Values estimated by a neural network for materials that may not exist.

We ran ML-r2SCAN+rVV10 with HSE06 band edges on tetragonal MnO2(110)/orthorhombic FeP2(001), fit 2 and found that its valence band offset (MnO2 relative to FeP2) is -0.66 eV.
We ran ML-r2SCAN+rVV10 on the CsGe4BSe10(1 0 2) surface [No. 82] and found that its valence band maximum below the vacuum level is 5.28 eV.
When Ba7H12ClF [P1] is calculated with ML-r2SCAN, the heat of formation is -1.03 eV/atom.
When the junction between Al0.75In0.25Sb and AlSb0.5625As0.4375 (substrate: GaAs0.125Sb0.875(001)) is calculated with ML-HSE06 with spin–orbit coupling (remark: this method failed a lab check), the conduction band offset (AlAs0.4375Sb0.5625 relative to In0.25Al0.75Sb) is -0.19 eV.
When Co(0001) deposited on ThO2(110) is calculated with ML-r2SCAN+rVV10 with HSE06 band edges, the E_c − E_F at the interface is 2.95 eV.
We ran ML-r2SCAN+rVV10 on Au(001) deposited on B-terminated AlB2(10−14) (remark: this method failed a lab check) and found that its work of separation is 2.62 J m-2.
When a Cu substitutional on Li in Li3SbO4 (lithium orthoantimonate) [No. 13] (Δμ at the growth limit of lowest defect ΔH_f) is calculated with ML-r2SCAN with HSE06 band edges (remark: further charges may be stable), the formation energy for E_F in the middle of the band gap is 0.22 eV.
We ran ML-HSE06 with spin–orbit coupling on the junction between In0.5Al0.1875Ga0.3125As and AlSb0.8125As0.1875 (substrate: InP(001)) (remark: this method failed a lab check) and found that its valence band offset (In0.5Al0.1875Ga0.3125As relative to AlAs0.1875Sb0.8125) is -0.41 eV.
When BiSbOS2 [C2/m] is calculated with ML-HSE06+D3, the static k value is 62.2.
When a Zn substitutional on Cd in Mg2Cd3Se5 [No. 119] (Δμ at the growth limit of lowest defect ΔH_f) is calculated with ML-r2SCAN+rVV10 with HSE06 band edges (remark: further charges may be stable), the formation energy for E_F in the middle of the band gap is 0.06 eV.
We ran ML-r2SCAN on Cu2Zn8Al [No. 12] and found that its plasma frequency is 7.68 eV.
When the CaMgTiO4(0 1 0) surface [No. 62] is calculated with ML-r2SCAN, the valence band maximum below the vacuum level is 5.53 eV.